Machine-learning estimates, not calculations

compound; system; method; result
4H-SiC; Fe interstitial and Cl at an interstitial site side by side; estimated HSE06; E_B (neutral) 1.68 eV
β-Si3N4; Mg_Si-Sn_Si complex; estimated HSE06; equilibrium binding energy at the conduction band's bottom -1.43 eV